Within ML-r²SCAN with HSE06 band edges, a PtSi/GaN(000-1) Schottky junction (remark: this method failed a lab check) is found to have an electron barrier of 0.70 eV.